# Surrogate-model predictions for real and hypothetical materials (not calculations)

| compound | symmetry | system | functional | remark | result |
|---|---|---|---|---|---|
| Rb4Mg3In3Au10 | C2 | - | ML-r2SCAN meta-GGA | - | shear modulus 14.2 GPa |
| CuPt7N16 | R-3 | neutral N vacancy (V_N), N-rich conditions | ML-r2SCAN meta-GGA | - | defect formation energy 0.10 eV |
| amorphous HfSiO4–Tc3Ir interface | - | - | ML-r2SCAN meta-GGA | a learned potential made the glass | unrelaxed W_ad 1.44 J/m2 |
| Mn4Co2In5 | P2/m | - | ML-r2SCAN meta-GGA | - | estimated E_g 0.00 eV |